Estimated by a model fitted to DFT

Pd₇Se₂(100) (P2₁/c)/Li₂O(111) (Fm3̄m) / surrogate r2SCAN+rVV10 (remark: this method failed a lab check: work of separation) / W_sep 0.7 J m-2
Zr₂InN(0001) (P6₃/mmc)/Be(0001) (P6₃/mmc) / surrogate r2SCAN+rVV10 / W_sep 3.9 J m-2
LiZn(100) (Fd3̄m)/YGa₂(0001) (P6/mmm) / surrogate r2SCAN+rVV10 / W_sep 1.9 J m-2
Pd₃Te₂(110) (Cmcm)/NiSi(011) (Pnma) / surrogate r2SCAN+rVV10 / W_sep 2.5 J m-2
TaIr₃(100) (Pm3̄m)/InGaAs₂(001) (P4̄m2) [zincblende (100)] / surrogate r2SCAN+rVV10 (remark: this method failed a lab check: work of separation) / W_sep 3.2 J m-2
P6222 CrSi2(10-10) on I4/mmm Ba3In2O6(001) / surrogate r2SCAN+rVV10 / W_sep 2.1 J m-2
YSi₂(101̄0) (P6/mmm)/Ti₂GaC(0001) (P6₃/mmc) / surrogate r2SCAN+rVV10 / W_sep 3.6 J m-2
Ti₂GaC(0001) (P6₃/mmc)/CoSi₂(110) (Fm3̄m) / surrogate r2SCAN+rVV10 / W_sep 4.9 J m-2
TaC(100) (Fm3̄m)/ThNiSn(110) (F4̄3m) / surrogate r2SCAN+rVV10 (remark: this method failed a lab check: work of separation) / W_sep 2 J m-2
WN(101̄2) (P6̄m2)/ZrIr₃(100) (Pm3̄m) / surrogate r2SCAN+rVV10 / W_sep 6.3 J m-2
Pm-3m TmAu(100) on Pm-3m LaMg(110) / surrogate r2SCAN+rVV10 / W_sep 2.3 J m-2
Ni(100) (Fm3̄m)/MgH₂(101) (P4₂/mnm) / surrogate r2SCAN+rVV10 (remark: this method failed a lab check: work of separation) / W_sep 2.5 J m-2
ThTe(110) (Pm3̄m)/MnIr(112) (P4/mmm) / surrogate r2SCAN+rVV10 / W_sep 3.6 J m-2
Ag(111) (Fm3̄m)/PdGa(100) (P2₁3) / surrogate r2SCAN+rVV10 / W_sep 2 J m-2
Mo₂N(001) (I4₁/amd)/KPrS₂(101̄4) (R3̄m) / surrogate r2SCAN+rVV10 (remark: this method failed a lab check: work of separation) / W_sep 1.2 J m-2
SrUO₄(011̄2) (R3̄m)/Bi₂O₂S(110) (Pnnm) / surrogate r2SCAN+rVV10 / W_sep 0.5 J m-2